1. 3C-SiC (110)–ZrGe interface: ML-r²SCAN interface energy per unit area 2.2 J/m2
2. Nb (110) on top of LiTaO3 (10−10): ML-r2SCAN+rVV10 with HSE06 band edges n-type barrier height 0.8 eV
3. Cs2PuNb3O12 [R-3m, #166]: ML-HSE predicted VBM–CBM gap 2.6 eV
4. junction between Al0.4375Ga0.5625Sb and AlSb, (001) orientation, at the in-plane lattice constant of InAs0.9375Sb0.0625: ML-HSE06 + spin-orbit coupling (remark: this method failed a lab check) VBM of the first layer relative to the second layer 0.3 eV